Estimates, from a fitted model

# ML-estimated band gap [eV]; ML-estimated melting temperature T_m [K]
Rb2In2Br6 2.7, 640
Cr0.6W0.4Si2 0.34, 2000
V0.5P0.5BiSe2O8 2.7, 880
Tl2Hg2.7Zn0.3Se4 1.4, 790
SrNiSO 1.0, 1600
CaZnC2S6 3.4, 870
Fe0.92Mn0.08S 0.78, 1400
K4MnZn3S6 3.2, 1200
Na3Pb2Cl11 3.1, 560
La2W0.85S0.15O6 [Pmn2_1, orthorhombic] 3.8, 2100
NSeI 2.1, 390
In3SbS3 1.3, 1100
Sc0.96Zr0.04H6Br3N2 3.4, 590
Cs4C 1.7, 580
AuSeN 1.4, 650
Ga0.15Hg3Bi1.85S2Cl8 3.2, 660